## PSr (space group C2/m, monoclinic)
ML-DFT (r2SCAN) results
ZPVE: 31.5 meV/atom